These calculated values have been blurred a little, so none is exact.

The unrelaxed work of adhesion for the Fe₃Zr–amorphous ZrO₂ interface (remark: a learned potential made the glass), according to approximate r2SCAN meta-GGA, is 2.80 J/m2.
With exchange and correlation described by approximate r²SCAN+rVV10, the rigid work of separation for a Ru(112̄0) contact to monolayer ZrSe₃ (remark: the sheet didn't stay whole) is 2.87 J/m2.
The approximate r²SCAN+rVV10 functional places the rigid work of separation for monolayer SnS on IrO2(110) (remark: the sheet didn't stay whole) at 2.84 J/m2.
The approximate r2SCAN meta-GGA prediction for the unrelaxed work of adhesion of the crystalline Ta₃NbC₄–amorphous HfO₂ interface, interfacial oxygen 7 nm⁻² (remark: a learned potential made the glass) is about 3.0 J/m2.
For monolayer GeSe on Sb(0001), the rigid work of separation at the approximate r²SCAN+rVV10 level of theory is about 0.06 J/m2.
The approximate r2SCAN meta-GGA number for the unrelaxed work of adhesion of the crystalline Mo₃HfC₄–amorphous ZrO₂ interface, interfacial oxygen 2 nm⁻² (remark: a learned potential made the glass) is about 3.27 J/m2.
Checked the approximate r2SCAN meta-GGA unrelaxed work of adhesion for the NiSb–amorphous Al₂O₃ interface (remark: a learned potential made the glass) and got 0.11 J/m2.
With the approximate r2SCAN meta-GGA functional, the unrelaxed work of adhesion for the crystalline NiRh–amorphous ZrO₂ interface, interfacial oxygen 4.5 nm⁻² (remark: a learned potential made the glass) works out to 1.5 J/m2.
If you need the unrelaxed work of adhesion for the largely disordered Y₃Ru–amorphous HfO₂ interface, interfacial oxygen 7 nm⁻² (remark: a learned potential made the glass), approximate r2SCAN meta-GGA gives 3.79 J/m2.
Next is a RuO₂(110) contact to monolayer MoTe₂, where approximate r²SCAN+rVV10 puts the rigid work of separation at 0.3 J/m2.
Note that the approximate r2SCAN meta-GGA unrelaxed work of adhesion for the BaOs–amorphous HfO₂ interface (remark: a learned potential made the glass) is about 2.1 J/m2.
For the Zr₃In–amorphous ZrO₂ interface (remark: a learned potential made the glass), we find the approximate r2SCAN meta-GGA unrelaxed work of adhesion to be about 3.25 J/m2.
